rock-salt terbium arsenide (100)/orthorhombic strontium hafnate (010) stack; ML-r2SCAN+rVV10 (remark: this method failed a lab check); work of separation (WoS) 1.73 J/m²
δ-ZnCl₂(110)/4H silicon carbide (101̄0) stack; ML-r2SCAN+rVV10 (remark: this method failed a lab check); work of separation (WoS) 1.31 J/m²
cubic ScPd₃(111)/bcc niobium(110) stack; ML-r2SCAN+rVV10 (remark: this method failed a lab check); work of separation (WoS) 4.14 J/m²
sodalite-type tetracalcium trialuminate (100)/cubic silicon(100) stack; ML-r2SCAN+rVV10 (remark: this method failed a lab check); work of separation (WoS) 1.24 J/m²
rhombohedral LaCuO₃(011̄2)/orthorhombic distrontium germanide (001) stack; ML-r2SCAN+rVV10 (remark: this method failed a lab check); work of separation (WoS) 4.24 J/m²
fcc platinum(111)/tetragonal Ca₂ZnN₂(001) stack; ML-r2SCAN+rVV10 (remark: this method failed a lab check); work of separation (WoS) 1.73 J/m²
fcc platinum(110)/tetragonal copper gallium diselenide (101) stack, lattice match 2; ML-r2SCAN+rVV10 (remark: this method failed a lab check); work of separation (WoS) 2.12 J/m²
Pm-3m Pd3Sn(111) on P-4m2 AlInP2(001) [zincblende (100)]; ML-r2SCAN+rVV10 (remark: this method failed a lab check); work of separation (WoS) 1.66 J/m²